Machine-learned estimates follow: all values approximate what the named method would give, and none is a calculation or measurement. Some random noise has been added.

We report the estimated r2SCAN+rVV10 relaxed separation work (lower of the values for leaving the impurity on the film or on the substrate) for the W(110)/NaF(001) junction incorporating 8.4e14 atoms/cm² of O (remark: this method failed a lab check: a work of adhesion's change between two substrates) as about 0.6 J m⁻².
Estimated r2SCAN meta-GGA relaxed work of separation (cost per unit area of detaching the film, with the impurity on the more favourable face) for β-gallia-type Ga₂O₃(010) coated with Au(001), with Al at a coverage of 2/3 ML at the boundary (remark: not checked against measurements): 2.4 J m⁻².
Checked the estimated r2SCAN+rVV10 relaxed work of separation (impurity left on the energetically preferred surface) for Ag(111) deposited over Cl at an areal density of 3.5 nm^-2 on B-terminated TaB₂(0001) (remark: this method has passed no lab check, and failed one on pairs that react) and got about 1.0 J m⁻².
What does estimated r2SCAN meta-GGA give for the relaxed separation work of the Cu(111)-on-B-terminated MgB₂(10-14) interface carrying 4.9e14 atoms/cm² of Cr (remark: not checked against measurements)? 2.1 J m⁻².
Our estimated r2SCAN meta-GGA estimate of the relaxed film-substrate work of separation for W₂B(101) covered first with 7.9 atoms of F per square nanometre and then with Sb(0001) (remark: not checked against measurements) is about 0.0 J m⁻².
Checked the estimated r2SCAN meta-GGA interfacial work of separation (both surfaces relaxed, impurity retained by the one that binds it more strongly) for Au(001) on ScB₂(10-11) with C at an areal density of 2.9 nm^-2 between them (remark: not checked against measurements) and got 1.9 J m⁻².
For Bi(0001) bonded to NiSi₂(110) with an amount of F equivalent to 0.86 ML in between (remark: not checked against measurements), the relaxed adhesion energy (work per area to split the interface, minimized over which surface keeps the impurity) expected from estimated r2SCAN meta-GGA is 0.1 J m⁻².
When the Na(110)/C54-type TiSi₂(001) interface after the addition of O at an areal density of 7.1 nm^-2 (remark: not checked against measurements) is treated with estimated r2SCAN meta-GGA, the relaxed work of separation (cost per unit area of detaching the film, with the impurity on the more favourable face) is 1.3 J m⁻².
